Surrogate-model predictions

beta-Si3N4 [P63/m], Ge on Si's site next to Zr on Si's site / ML-predicted HSE / Eb (Ge_Si^{2-} + Zr_Si^{0} → (Ge_Si-Zr_Si)^{2-}, > 0 is attractive) 0.65 eV
cubic Y2O3, zinc–tin defect pair (Zn_Y–Sn_Y) / ML-predicted HSE / Eb (Sn_Y^{+} + Zn_Y^{-} → (Sn_Y-Zn_Y)^{0}, > 0 is attractive) 0.59 eV
alpha-SnO [No. 129], sodium–magnesium defect pair (Na_Sn–Mg_Sn) / ML-predicted HSE / Eb (Mg_Sn^{0} + Na_Sn^{-} → (Mg_Sn-Na_Sn)^{-}, > 0 is attractive) 0.15 eV
cubic C [No. 227], sodium–tin defect pair (Na_i–Sn_C) / surrogate HSE / Eb (Fermi level at the valence band maximum, > 0 is attractive) 0.03 eV
c-Si, zinc–tungsten defect pair (Zn_Si–W_Si) / estimated HSE / Eb (W_Si^{2+} + Zn_Si^{-} → (W_Si-Zn_Si)^{+}, > 0 is attractive) 1.85 eV
wurtzite GaN, scandium–potassium defect pair (Sc_Ga–K_Ga) / ML-estimated HSE / Eb (K_Ga^{-} + Sc_Ga^{0} → (K_Ga-Sc_Ga)^{-}, > 0 is attractive) 0.13 eV
monoclinic InGaZnO4 [No. 10], aluminum–silver defect pair (Al_Zn–Ag_In), an ordered alloy / ML-estimated HSE / Eb (Ag_In^{2-} + Al_Zn^{+} → (Ag_In-Al_Zn)^{-}, > 0 is attractive) 0.73 eV
cubic GaAs, phosphorus–oxygen defect pair (P_Ga–O_As) / ML-estimated HSE / Eb (neutral defects, > 0 is attractive) 1.55 eV
monoclinic HfO2, Re_i migration, charge state +1 / ML-estimated r²SCAN / migration barrier 3.15 eV
wurtzite ZnO, Au_i migration, charge state -1 / estimated HSE / migration barrier 0.97 eV
rock-salt MgO, hafnium–carbon defect pair (Hf_Mg–C_O) / ML-HSE / Eb (neutral defects, > 0 is attractive) 6.25 eV
diamond-cubic Ge, phosphorus–lanthanum defect pair (P_Ge–La_Ge) / ML-estimated HSE / Eb (neutral defects, > 0 is attractive) 1.55 eV
monoclinic ZrO2 [No. 14], selenium–fluorine defect pair (Se_O–F_O) / surrogate HSE / Eb (F_O^{+} + Se_O^{2+} → (F_O-Se_O)^{3+}, > 0 is attractive) -0.12 eV
corundum Al2O3, iron–vacancy pair moving on the aluminum sublattice, charge state -1 / estimated HSE / migration barrier 2.79 eV
rutile SnO2 [No. 136], copper–titanium defect pair (Cu_i–Ti_Sn) / estimated HSE / Eb (neutral defects, > 0 is attractive) 0.43 eV
zinc-blende CdTe, iron–arsenic defect pair (Fe_Cd–As_Cd) / estimated HSE / Eb (neutral defects, > 0 is attractive) 0.15 eV
4H-SiC, complex formed by a Mn-for-C substitution and a N-for-Si substitution / estimated HSE / Eb (Mn_C^{-} + N_Si^{-} → (Mn_C-N_Si)^{2-}, > 0 is attractive) 2.42 eV
wurtzite AlN [P63mc], C on N's site next to Zn on Al's site / estimated HSE / Eb (C_N^{3+} + Zn_Al^{0} → (C_N-Zn_Al)^{3+}, > 0 is attractive) 3.17 eV
zircon-type ZrSiO4, Se_i migration, charge state +4 / surrogate r²SCAN / migration barrier 1.79 eV
bulk 2H-WS2, Cu_i migration, charge state +2 / ML-estimated r²SCAN / migration barrier 0.68 eV
orthorhombic Si2N2O [No. 36], gallium–gallium defect pair (Ga_Si–Ga_Si) / surrogate HSE / Eb (neutral defects, > 0 is attractive) 0.48 eV
anatase TiO2 [No. 141], manganese–barium defect pair (Mn_Ti–Ba_Ti) / ML-HSE (remark: shallow levels aren't counted) / (+/2+) thermodynamic transition level above the valence band edge 0.92 eV
α-quartz SiO2, potassium–scandium defect pair (K_i–Sc_Si) / ML-predicted HSE (remark: shallow levels aren't counted) / (0/+) thermodynamic transition level above the valence band edge 0.81 eV
tetragonal HfSiO4 [No. 141], vacancy–arsenic defect pair (V_Si–As_Si) / surrogate HSE (remark: shallow levels aren't counted) / (3-/0) thermodynamic transition level below the conduction band edge 4.45 eV